Rough figures, taken from calculations and perturbed at random.

If you need the pairing energy (positive = bound) for neutral defects for the (F_O + Nb_Ti) complex in rutile (titanium dioxide) (remark: sensitive to the host's soft mode), approximate DFT-HSE06 gives about -0.49 eV.
The approximate DFT-HSE06 data give the pairing energy (positive = bound) for neutral defects for F on O's site next to a vacancy of Al in α-Al2O3 (R-3c) (remark: v_Al can rearrange into a lower defect) as about 8.28 eV.
We report the approximate DFT-HSE06 pairing energy (positive = bound) for neutral defects for the (Ge_Zr + La_Zr) complex in baddeleyite (zirconia) as about 0.99 eV.
For the pairing energy (positive = bound) for neutral defects of Si on Al's site next to Zr on Al's site in α-Al2O3 (R-3c), approximate DFT-HSE06 yields about 1.92 eV.
Estimated pairing energy (positive = bound) for neutral defects for the (F_O + F_O) complex in α-tin monoxide (approximate DFT-HSE06): -0.5 eV.
Approximate DFT-HSE06 pairing energy (positive = bound) for neutral defects for the (Al_Si + Si_C) complex in 4H-silicon carbide (P63mc): 1.46 eV.
Question: For the (P_Si + V_Si) complex in zircon (ZrSiO4) (remark: P_Si–v_Si can rearrange into a lower defect; v_Si(0) can rearrange into a lower defect; the host may rearrange around v_Si(0); v_Si can rearrange into a lower defect), what is the pairing energy (positive = bound) for neutral defects in approximate DFT-HSE06? Answer: 4.28 eV.
For the (O_S + Re_Mo) complex in 2H-molybdenum disulfide (P63/mmc) (remark: the donor level of Re_Mo is probably too deep), approximate DFT-HSE06 gives the pairing energy (positive = bound) for neutral defects as -0.02 eV.
The approximate DFT-HSE06 pairing energy (positive = bound) for neutral defects for the (P_Ge + S_Ge) complex in diamond-cubic germanium (Fd-3m) is 1.55 eV.
Evaluating the pairing energy (positive = bound) for neutral defects for In on Hf's site next to interstitial Li in monoclinic HfO2 (P21/c) with approximate DFT-HSE06 gives about 5.26 eV.
